At the ML-r2SCAN+rVV10 level, rhombohedral V2RaO6 (R-3, No. 148) shows an αV/3 at 300 K of 12.0 ppm/K.

According to ML-r2SCAN, quasi-harmonic to first order, orthorhombic Cu2Ir4B3 (Cmmm, No. 65) has a mean linear thermal expansion coefficient at 300 K from r2SCAN of 7.8 ppm/K.

According to ML-r2SCAN, quasi-harmonic to first order, cubic GaCa4BTe7 (F-43m, No. 216) has a mean linear thermal expansion coefficient at 300 K from r2SCAN of 13.7 ppm/K.

At the ML-DFT-r2SCAN level, hexagonal InPdSc (P-62m, No. 189) shows an αV/3 at 300 K of 13.4 ppm/K.

According to ML-DFT-r2SCAN, SrYCu4P6Pd2 (P2/m) has an αV/3 at 300 K of 13.7 ppm/K.

At the ML-r2SCAN, quasi-harmonic to first order level, hexagonal InPd3 (P63/mmc, No. 194) shows a mean linear thermal expansion coefficient at 300 K from r2SCAN of 13.0 ppm/K.

At the ML-DFT-r2SCAN level, hexagonal MgNiBa (P-62m, No. 189) shows an αV/3 at 300 K of 19.2 ppm/K.

According to ML-r2SCAN, quasi-harmonic to first order, orthorhombic Al8Sm3Nd3Ge8 (Fmm2, No. 42) has a mean linear thermal expansion coefficient at 300 K from r2SCAN of 13.3 ppm/K.

According to ML-r2SCAN+rVV10, quasi-harmonic to first order, Cs2CaLu2Si8Te22 (I-4) has a mean linear thermal expansion coefficient at 300 K from r2SCAN of 16.9 ppm/K.

According to ML-r2SCAN, quasi-harmonic to first order, trigonal CoNiPt (P31m, No. 157) has a mean linear thermal expansion coefficient at 300 K from r2SCAN of 11.4 ppm/K.

According to ML-r2SCAN, quasi-harmonic to first order, tetragonal ordered GeTe0.5Se0.5 (P-4, No. 81) has a mean linear thermal expansion coefficient at 300 K from r2SCAN of 14.0 ppm/K.

According to ML-r2SCAN, quasi-harmonic to first order, orthorhombic Ga5Sc3O12 (Pmm2, No. 25) has a mean linear thermal expansion coefficient at 300 K from r2SCAN of 5.4 ppm/K.

According to ML-r2SCAN, quasi-harmonic to first order, tetragonal SrBa5Te2O12 (I41/a, No. 88) has a mean linear thermal expansion coefficient at 300 K from r2SCAN of 10.9 ppm/K.

According to ML-DFT-r2SCAN, tetragonal MgSiP2 (magnesium silicon phosphide) (P-4m2, No. 115) has an αV/3 at 300 K of 3.9 ppm/K.

According to ML-r2SCAN, quasi-harmonic to first order, LaZn2Ga7Si8Pd (P3) has a mean linear thermal expansion coefficient at 300 K from r2SCAN of 10.1 ppm/K.

At the ML-DFT-r2SCAN level, triclinic YGd3SiO8 (P1, No. 1) shows an αV/3 at 300 K of 8.2 ppm/K.

At the ML-r2SCAN+rVV10, quasi-harmonic to first order level, rhombohedral Nb3ZrC4 (R-3m, No. 166) shows a mean linear thermal expansion coefficient at 300 K from r2SCAN of 6.3 ppm/K.

According to ML-r2SCAN+rVV10, quasi-harmonic to first order, orthorhombic Bi5ZnRb6 (Pmmn, No. 59) has a mean linear thermal expansion coefficient at 300 K from r2SCAN of 27.4 ppm/K.

According to ML-DFT-r2SCAN, La2V2Ge3 (Cmmm) has an αV/3 at 300 K of 11.4 ppm/K.

At the ML-r2SCAN, quasi-harmonic to first order level, RaThO3 (Pnma) shows a mean linear thermal expansion coefficient at 300 K from r2SCAN of 8.2 ppm/K.

According to ML-r2SCAN, quasi-harmonic to first order, tetragonal MgCa3S4 (P4/mmm, No. 123) has a mean linear thermal expansion coefficient at 300 K from r2SCAN of 16.5 ppm/K.

According to ML-r2SCAN+rVV10, GeP2S6 (R3) has an αV/3 at 300 K of 12.3 ppm/K.

According to ML-DFT-r2SCAN, trigonal Zn3Ga8SiPt3 (P-3, No. 147) has an αV/3 at 300 K of 15.0 ppm/K.

According to ML-DFT-r2SCAN, orthorhombic TcNaKN3 (Cmcm, No. 63) has an αV/3 at 300 K of 20.6 ppm/K.

According to ML-DFT-r2SCAN, hexagonal Al5Zn2 (P63/mmc, No. 194) has an αV/3 at 300 K of 19.1 ppm/K.

According to ML-r2SCAN, quasi-harmonic to first order, hexagonal AlNb2C (P63/mmc, No. 194) has a mean linear thermal expansion coefficient at 300 K from r2SCAN of 6.2 ppm/K.

According to ML-r2SCAN, quasi-harmonic to first order, trigonal GaCoFe (P3m1, No. 156) has a mean linear thermal expansion coefficient at 300 K from r2SCAN of 14.3 ppm/K.

At the ML-DFT-r2SCAN level, cubic RaF2 (radium fluoride) (Fm-3m, No. 225) shows an αV/3 at 300 K of 17.7 ppm/K.

According to ML-r2SCAN, quasi-harmonic to first order, monoclinic Al2Nb2ZrCo3 (Pm, No. 6) has a mean linear thermal expansion coefficient at 300 K from r2SCAN of 7.9 ppm/K.

According to ML-DFT-r2SCAN, Sr3In4Ge6Au2 (Imma) has an αV/3 at 300 K of 16.8 ppm/K.

According to ML-DFT-r2SCAN, tetragonal Zr3Mg4O10 (I4/mmm, No. 139) has an αV/3 at 300 K of 7.8 ppm/K.

At the ML-r2SCAN+rVV10 level, cubic ordered Ga0.75Al0.25Sb (P-43m, No. 215) shows an αV/3 at 300 K of 5.9 ppm/K.